Machine-learning estimates, not calculations

We ran surrogate r2SCAN+rVV10 on Fd-3m YRh2(100) on R-3m BaTiF6(10-10) (remark: this method failed a lab check: work of separation) and found that its work of separation W_sep is 0.91 J m-2. When Mg (10-10) (P6₃/mmc) on top of Rb₂S (111) (Fm-3m) is calculated with surrogate r2SCAN+rVV10 (remark: this method failed a lab check: work of separation), the work of separation W_sep is 0.34 J m-2. We ran surrogate r2SCAN+rVV10 on LaNi₂ (111) (Fd-3m) on top of AlSb (111)A (F-43m) (remark: this method failed a lab check: work of separation) and found that its work of separation W_sep is 2.09 J m-2. When Al (100) (Fm-3m) on top of LaCuO₂ (01-12) (R-3m) is calculated with surrogate r2SCAN+rVV10 (remark: this method failed a lab check: work of separation), the work of separation W_sep is 1.2 J m-2. When LaInO₃ (100) (Pnma) on top of Sr₂Ta₂O₇ (010) (Cmcm) is calculated with surrogate r2SCAN+rVV10, the work of separation W_sep is 1.16 J m-2. We ran surrogate r2SCAN+rVV10 on CaZn₂As₂ (10-11) (P-3m1) on top of TlBiS₂ (10-11) (R-3m) and found that its work of separation W_sep is 0.67 J m-2. We ran surrogate r2SCAN+rVV10 on ZrGe₂ (001) (Cmcm) on top of Mo₂C (111) (Pbcn) and found that its work of separation W_sep is 3.08 J m-2. We ran surrogate r2SCAN+rVV10 on Pb₂O₃ (10-1) (P2₁/c) on top of InP (100) (F-43m) and found that its work of separation W_sep is 2.01 J m-2. We ran surrogate r2SCAN+rVV10 on NbIr (101) (P4/mmm) on top of CaCN₂ (01-12) (R-3m) (remark: this method failed a lab check: work of separation) and found that its work of separation W_sep is 1.07 J m-2. We ran surrogate r2SCAN+rVV10 on GeO₂ (10-10) (P3₁21) on top of MnF₂ (100) (P4₂/mnm) and found that its work of separation W_sep is 1.4 J m-2. When AuZn (100) (Pm-3m) on top of PtIn₂ (111) (Fm-3m) is calculated with surrogate r2SCAN+rVV10, the work of separation W_sep is 1.94 J m-2. We ran surrogate r2SCAN+rVV10 on Nb₃Au (111) (Pm-3n) on top of CaAgP (10-10) (P-62m) (remark: this method failed a lab check: work of separation) and found that its work of separation W_sep is 2.97 J m-2. We ran surrogate r2SCAN+rVV10 on I4/m Ta4N5(100) on Fm-3m KCl(100) (remark: this method failed a lab check: work of separation) and found that its work of separation W_sep is 0.67 J m-2. We ran surrogate r2SCAN+rVV10 on InSe (0001) (P6₃/mmc) on top of SrZnF₄ (101) (I4₁/a) and found that its work of separation W_sep is 0.3 J m-2. When ThIr₅ (0001) (P6/mmm) on top of V₅Si₃ (101) (I4/mcm) is calculated with surrogate r2SCAN+rVV10, the work of separation W_sep is 6 J m-2. When Fe₃Si (110) (Fm-3m) on top of Zr (0001) (P6₃/mmc) is calculated with surrogate r2SCAN+rVV10, the work of separation W_sep is 3.88 J m-2. When PdGa (100) (P2₁3) on top of ScAlCO (01-12) (R-3m) is calculated with surrogate r2SCAN+rVV10 (remark: this method failed a lab check: work of separation), the work of separation W_sep is 1.2 J m-2. We ran surrogate r2SCAN+rVV10 on ZnAl₂Te₄ (100) (I-4) on top of InAs (100) (F-43m) and found that its work of separation W_sep is 0.9 J m-2. We ran surrogate r2SCAN+rVV10 on P4/mmm MnPt(101) on I4/mmm Gd2BiO2(001) and found that its work of separation W_sep is 2.75 J m-2. We ran surrogate r2SCAN+rVV10 on Fm-3m Ir(110) on Fd-3m La2Hf2O7(110) (remark: this method failed a lab check: work of separation) and found that its work of separation W_sep is 1.51 J m-2. When Ta (110) on a NbC (110) (rock salt type) substrate is calculated with surrogate r2SCAN+rVV10 (remark: this method has passed no lab check, and failed one on pairs that react), the work of separation W_sep is 5.17 J m-2. We ran surrogate r2SCAN+rVV10 on NiAs (10-10) (P6₃/mmc) on top of ZrO₂ (110) (Fm-3m) (remark: this method failed a lab check: work of separation) and found that its work of separation W_sep is 1.02 J m-2. We ran surrogate r2SCAN+rVV10 on Ti (0001) on a N-terminated Ti₃AlN (001) (antiperovskite type) substrate (remark: this method has passed no lab check, and failed one on pairs that react) and found that its work of separation W_sep is 3.83 J m-2. We ran surrogate r2SCAN+rVV10 on ScPd₃ (100) (Pm-3m) on top of Ta₃S₂ (010) (Aem2) and found that its work of separation W_sep is 1.58 J m-2.